Estimates for ideal, clean interfaces

Crystal, Method, Remark, Work of separation [J/m²]
ZrSi(111) (Cmcm) on RuO2(110) (P4_2/mnm), ML-estimated r2SCAN+rVV10, -, 3.22
TiN(100) (Fm-3m) on Ta5B6(111) (Cmmm), ML-estimated r2SCAN+rVV10, -, 2
Zn(0001)–Ca-ended CaSnO3(010) interface, ML-estimated r2SCAN+rVV10, this method failed a lab check: a work of adhesion's change between two substrates, 0.85
IrGe4(10-11) (P3_121) on CoSi(100) (P2_13), ML-estimated r2SCAN+rVV10, -, 2.41
WSi2(001) (I4/mmm) on PbClF(001) (P4/nmm), ML-estimated r2SCAN+rVV10, this method failed a lab check: work of separation, 0.44
P4/nmm CuMnAs(100) on P63/mmc Sr(10-10), ML-estimated r2SCAN+rVV10, -, 1.63
NiSi3P4(100) (I-42m) on BiVO4(010) (Pbcn), ML-estimated r2SCAN+rVV10, -, 0.51
Im-3m Cr(111) on P6/mmm ScB2(11-20), ML-estimated r2SCAN+rVV10, -, 4.09
P63/mmc Tm(0001) on Pnma BaCO3(001), ML-estimated r2SCAN+rVV10, this method failed a lab check: work of separation, 1.07
Cu3NbS4(110) (P-43m) on LaScO3(100) (Pnma), ML-estimated r2SCAN+rVV10, -, 0.9
Fd-3m LaNi2(110) on Fm-3m Rb2PtCl6(110), ML-estimated r2SCAN+rVV10, this method failed a lab check: work of separation, 2.74
Cmcm LaRh(111) on Cmcm YSi(010), ML-estimated r2SCAN+rVV10, -, 1.79
TaN(11-20) (P-62m) on CoPt(100) (P4/mmm), ML-estimated r2SCAN+rVV10, -, 2.87
BaNb4O6(001) (P4/mmm) on CdTe(100) (F-43m), ML-estimated r2SCAN+rVV10, this method failed a lab check: work of separation, 0.73
YSi2(11-20) (P6/mmm) on CoGe2(111) (Cmce), ML-estimated r2SCAN+rVV10, -, 1.7
F-43m ZnS(110) on P21/c Sr2B2O5(101), ML-estimated r2SCAN+rVV10, -, 0.68
CuAl2(211) (I4/mcm) on VIr3(100) (Pm-3m), ML-estimated r2SCAN+rVV10, -, 5.17
Ag(100) (Fm-3m) on PrScO3(101) (Pnma), ML-estimated r2SCAN+rVV10, this method failed a lab check: work of separation, 0.98
YSi(001) (Cmcm) on V2Se9(110) (C2/c), ML-estimated r2SCAN+rVV10, this method failed a lab check: work of separation, 1.94
CuAu(001) (P4/mmm) on TiTc(110) (Pm-3m), ML-estimated r2SCAN+rVV10, -, 3.92
Pm-3m SrMg(110) on R-3m RbTmS2(10-14), ML-estimated r2SCAN+rVV10, this method failed a lab check: work of separation, 1.05
Fd-3m MgSc2S4(110) on F-43m BN(110), ML-estimated r2SCAN+rVV10, -, 0.56
Na(110)–Li3PO4(110) interface, ML-estimated r2SCAN+rVV10, this method failed a lab check: a work of adhesion's change between two substrates, 0.37
Cu2GeTe3(010) (Imm2) on SrAs(10-10) (P-62m), ML-estimated r2SCAN+rVV10, this method failed a lab check: work of separation, 0.89